Task: estimate the ML-r²SCAN result for Cu3Zr2Y (P4/mmm, #123).
Answer: interband contribution to ε2 at 2 eV 12

Q: What does ML-r²SCAN give for GaAgNi (F-43m, #216)?
A: The interband contribution to ε2 at 2 eV is 12.